Machine-learning estimates, not calculations

Task: estimate the ML-predicted r²SCAN+rVV10 result for marcasite-type nickel diantimonide (101)/cubic aluminum antimonide (100) (remark: this method failed a lab check: work of separation).
Answer: work of separation 1.25 J/m²

Task: estimate the ML-predicted r²SCAN+rVV10 result for I4/m Ta4N5(100) on C2/m Nb2Se(001).
Answer: work of separation 1.73 J/m²

Task: estimate the ML-predicted r²SCAN+rVV10 result for pyrite-type palladium diarsenide (110)/tetragonal Mo3B2(110).
Answer: work of separation 3.52 J/m²

Task: estimate the ML-predicted r²SCAN+rVV10 result for Fd-3m Si(111) on Pnma Mg2SiO4(100).
Answer: work of separation 1.16 J/m²

Q: What does ML-predicted r²SCAN+rVV10 give for P63/mmc CaIn2P2(10-10) on P-3m1 CaI2(0001)?
A: The work of separation is 0.19 J/m².

Task: estimate the ML-predicted r²SCAN+rVV10 result for I-42d AgInSe2(110) on R-3c IrF3(10-14).
Answer: work of separation 1.9 J/m²

Task: estimate the ML-predicted r²SCAN+rVV10 result for antifluorite diiridium phosphide (110)/fluorite-type nickel disilicide (111).
Answer: work of separation 3.04 J/m²

Task: estimate the ML-predicted r²SCAN+rVV10 result for platinum(111) on top of platinum silicide (111) (remark: this method has passed no lab check, and failed one on pairs that react).
Answer: work of separation 3.65 J/m²

Q: What does ML-predicted r²SCAN+rVV10 give for titanium disilicide (111) (Fddd)/hexagonal ruthenium(10-11)?
A: The work of separation is 4.77 J/m².

Q: What does ML-predicted r²SCAN+rVV10 give for I4/mmm Hf3Te2(001) on F-43m InAs(110) (remark: this method failed a lab check: work of separation)?
A: The work of separation is 0.31 J/m².

Task: estimate the ML-predicted r²SCAN+rVV10 result for cubic yttrium monoselenide (100)/trigonal silver subfluoride (01-11).
Answer: work of separation 2.21 J/m²

Q: What does ML-predicted r²SCAN+rVV10 give for Pm-3n V3Ge(100) on Fm-3m Ni(100)?
A: The work of separation is 5.06 J/m².